LaHo3S6 — ML-estimated forbidden gap: 1.92 eV